Approximate values: calculated results with some random noise added.

In the case of the Ga impurity occupying Si site 5 in the amorphous Ti0.50Si0.50 contact film on Si (sample 6, neighbouring atoms: 6 Ti and 2 Si), the ΔSBH for electrons from approximate r²SCAN (Ansatz, on VASP's structure) is -0.1 eV.
Density functional theory with approximate r²SCAN+rVV10 with HSE06 band edges puts the VBO (film − the substrate) for an InGaSb2 (001) (P-4m2) [zincblende (100)]/BaTiO3 (100) (P4mm) junction at 3.7 eV.
For Hf in Pt at 550 K, the approximate r2SCAN meta-GGA segregation free energy at grain boundaries (ΔF_seg) is about -0.02 eV.
Here the ΔSBH for electrons for Sb substituting for Si in atomic layer 2 of the interface between amorphous Ti0.50Si0.50 and Si (site 1, coordinated by 1 Ti and 4 Si, sample 2) is given by approximate r²SCAN (VASP, relaxed) as about -0.05 eV.
Next is the Al0.5Ga0.5As/GaAs(001) heterostructure with an interfacial As atom replaced by Te (0.78×10¹⁴ per cm²), where approximate r2SCAN meta-GGA puts the dopant energy at the interface relative to that in bulk GaAs at about 0.0 eV.
